crystal; functional; interface energy [J/m²]
ScPd contact on CdZnTe2 (110); ML-r²SCAN; 0.0